Approximate values from a learned model for known or invented materials

ML-r2SCAN+rVV10 gives Fr3I4Tl (space group I4/mmm) a conduction-band effective mass of 0.49 m_0.